These calculated values have been blurred a little, so none is exact

## α-quartz O2Si, (H_i–S_O) defect complex
approximate HSE06 results
remark: the host may rearrange around S_O–H_i(+2)
(1+/2+) defect level above the top of the valence band: 0.15 eV

## ordered Hf0.5Zr0.5O2 (space group Pc, monoclinic), (Y_Zr–Ta_Hf) defect complex, chemically ordered alloy
approximate HSE06 results
(1−/0) defect level above the top of the valence band: 5.19 eV

## monoclinic HfO2 (space group P2_1/c, monoclinic), (Li_i–In_Hf) defect complex
approximate HSE06 results
(0/1+) defect level above the top of the valence band: 0.32 eV

## aluminum nitride AlN, S_N
approximate HSE06 results
remark: at or just beyond a band edge in HSE06
(1−/0) defect level above the top of the valence band: 5.5 eV